Surrogate-model predictions for known or invented materials (not simulated directly).

formula, symmetry, functional, result
monoclinic Sr3Ca5Lu2Sb5Au5, "Cc, no. 9", ML-DFT (r2SCAN), refractive index n 3.81
tetragonal ZrIrCu2P, "P4/mnc, no. 128", ML-r2SCAN+rVV10, magnitude of the spin polarisation of the Fermi-level density of states 3.9 %